Machine-learning estimates, not calculations

[surrogate r²SCAN+rVV10] hexagonal BaAg₅(0001)/trigonal Ni₂In₃(0001) junction: ideal work of separation (W_sep) = 1.86 J m⁻²